Output of a DFT surrogate for possibly hypothetical materials.

In2PtSiTe2 (P-4m2) by ML-DFT-r2SCAN → electrical resistivity at 300 K 47 μΩ-cm
LiCoSi (P4/nmm) by ML-DFT-r2SCAN → electrical resistivity at 300 K 17 μΩ-cm
La4CoSb7Pt3 (P-42m) by ML-DFT-r2SCAN → electrical resistivity at 300 K 60 μΩ-cm
Sc2ZnB6 (R-3m) by ML-DFT-r2SCAN → electrical resistivity at 300 K 17 μΩ-cm
SrZn2 (C2/c) by ML-DFT-r2SCAN → electrical resistivity at 300 K 39 μΩ-cm
Sc2IrIn8 (P-1) by ML-PBEsol+SOC → electrical resistivity at 300 K 31 μΩ-cm
BaPtSi (P213) by ML-PBEsol+SOC → electrical resistivity at 300 K 40 μΩ-cm
Zr2CN (R-3m) by ML-DFT-r2SCAN → electrical resistivity at 300 K 13 μΩ-cm
LaTbSnH2C (Amm2) by ML-DFT-r2SCAN → electrical resistivity at 300 K 39 μΩ-cm
SnNb5Se8 (C2/m) by ML-DFT-r2SCAN → electrical resistivity at 300 K 288 μΩ-cm
SrCuAl (P63/mmc) by ML-DFT-r2SCAN → electrical resistivity at 300 K 21 μΩ-cm
ThCu5 (F-43m) by ML-DFT-r2SCAN → electrical resistivity at 300 K 45 μΩ-cm